Surrogate-model predictions

With ML-r2SCAN, we obtain for one gold and one yttrium atom with their lattice sites swapped in monoclinic Au8Mg2Y (C2/m) (charge: 0) a formation energy of a pair of neighbouring anti-site defects of 1.16 eV.
With ML-r2SCAN+rVV10 with HSE06 band edges, we obtain for F incorporated on the Se sublattice in rhombohedral MoSeS (R3m) (remark: further charges may be stable) a trap level E_t − E_v (0/-1) of 1.25 eV.
Calculations on the neutral Fe vacancy in hexagonal Hf4FeN3 (P63/mmc) (in the iron-rich limit) with ML-r2SCAN yield a formation energy of 0.67 eV.
With ML-r2SCAN+rVV10, we obtain for a potassium(110)/Ti-terminated 312 MAX-type titanium aluminum carbide 312 (0001) stack (remark: this method failed a lab check) an interfacial cleavage energy of 1.08 J/m².
Calculations on ZnSe0.875Te0.125/In0.3125Al0.6875As on GaSb(110) with ML-HSE06 + SOC (remark: this method failed a lab check) yield a valence band offset of ZnSe0.875Te0.125 with respect to In0.3125Al0.6875As of -0.38 eV.
Calculations on Pb incorporated on the Bi sublattice in orthorhombic Ta2Bi2SrO9 (Cmc21) with an ML model of the study of a defect (r2SCAN, against HSE06's band edges) (remark: further charges may be stable) yield an E_f(defect) at E_F = (E_V + E_C)/2 for the most favorable chemical potentials of 0.34 eV.
With ML-HSE06, we obtain for monoclinic HfGaScO5 (P21/m) (remark: without LO-TO splitting) a highest phonon wavenumber at q = 0 (without LO–TO splitting) of 802 cm-1.
Calculations on the neutral Sr vacancy in monoclinic PaCeSr2O6 (P21/c) (in the strontium-rich limit) with ML-r2SCAN yield a formation energy of 3.42 eV.